Estimated by a model fitted to DFT

corundum (Al2O3), As_O-Li_Al pair by ML-predicted HSE06 (remark: shallow levels aren't counted) → (0/-1) level measured from the valence band maximum 2.95 eV
rock-salt MgO, As_O-Zr_Mg complex by surrogate HSE06 (remark: shallow levels aren't counted) → ε(+1/0) above the valence band maximum 5.35 eV
diamond (C), S on C's site next to interstitial Cl by estimated HSE06 (remark: shallow levels aren't counted) → ε(+1/0) − E_V 3.41 eV
β-Si3N4 (space group P63/m), O on N's site next to interstitial Mn by ML-estimated HSE06 (remark: shallow levels aren't counted) → transition level above valence band (+1/0) 3.09 eV
4H-SiC, As in place of one Si atom paired with an O_Si substitution by ML-HSE06 (remark: shallow levels aren't counted) → energy of the +2/+1 transition above the valence band top 0.61 eV
wurtzite GaN, complex of Ca at a site normally held by Ga and substitutional N on the Ga site at nearest-neighbour separation by ML-predicted HSE06 (remark: shallow levels aren't counted) → transition level for 0/-1 relative to the VBM 2.25 eV
monoclinic ZrO2 (space group P21/c), In_Zr-Sr_Zr pair by estimated HSE06 (remark: shallow levels aren't counted) → 0/-1 thermodynamic level (from VBM) 0.74 eV